Machine-learning estimates, not calculations

| Formula | Functional | Remark | Work of separation W$_{sep}$ [J m⁻²] |
|---|---|---|---|
| HgCdTe$_2$(100) [P$\bar{4}$m2] [zincblende (110)]/Ca$_4$P$_2$O(001) [I4/mmm] interface | ML-estimated r2SCAN+rVV10 | - | 0.7 |
| LuPd(110) [Pm$\bar{3}$m]/potassium tantalate (110) [Pm$\bar{3}$m] interface | ML-estimated r2SCAN+rVV10 | this method failed a lab check: work of separation | 1.7 |
| I-4 Zr3Te(100) on R-3c Zr3O(10-11) | ML-estimated r2SCAN+rVV10 | - | 3.2 |
| niobium arsenide (001) [I4$_1$md]/zinc sulfide (100) [F$\bar{4}$3m] interface | ML-estimated r2SCAN+rVV10 | this method failed a lab check: work of separation | 2.4 |
| Mo$_3$Ge(110) [Pm$\bar{3}$n]/titanium(0001) [P6$_3$/mmc] interface | ML-estimated r2SCAN+rVV10 | - | 5.2 |
| cobalt(110) [Fm$\bar{3}$m]/diplatinum silicide (100) [I4/mmm] interface | ML-estimated r2SCAN+rVV10 | - | 3.4 |
| silica(110) [I$\bar{4}$2d]/Zr$_3$GeO$_8$(001) [I$\bar{4}$2m] interface | ML-estimated r2SCAN+rVV10 | - | 2.7 |
| niobium nitride (100) [Fm$\bar{3}$m]/zirconium digermanide (001) [Cmcm] interface | ML-estimated r2SCAN+rVV10 | - | 1.9 |
| nickel(111) [Fm$\bar{3}$m]/iron diselenide (001) [Pnnm] interface | ML-estimated r2SCAN+rVV10 | this method failed a lab check: work of separation | 2.6 |
| P63/mcm Zr5Si3(10-10) on Pm-3m Ti3AlC(100) | ML-estimated r2SCAN+rVV10 | - | 3.6 |
| platinum(100) [Fm$\bar{3}$m]/Sc$_5$Ge$_3$(10$\bar{1}$0) [P6$_3$/mcm] interface | ML-estimated r2SCAN+rVV10 | - | 5.3 |
| ZrIr$_3$(100) [Pm$\bar{3}$m]/CaMg$_2$Bi$_2$(0001) [P$\bar{3}$m1] interface | ML-estimated r2SCAN+rVV10 | this method failed a lab check: work of separation | 2.9 |
| calcium(001) on lanthanum oxybromide (001) (matlockite type) | ML-estimated r2SCAN+rVV10 | this method failed a lab check: a work of adhesion's change between two substrates | 0.4 |
| titanium monoxide (20$\bar{1}$) [C2/m]/gallium antimonide (110) [F$\bar{4}$3m] interface | ML-estimated r2SCAN+rVV10 | this method failed a lab check: work of separation | 1.4 |
| LaRh$_2$(111) [Fd$\bar{3}$m]/CoPt(101) [P4/mmm] interface | ML-estimated r2SCAN+rVV10 | - | 3.2 |
| BaPd(010) [Cmcm]/silica(01$\bar{1}$1) [P3$_2$21] interface | ML-estimated r2SCAN+rVV10 | this method failed a lab check: work of separation | 1.9 |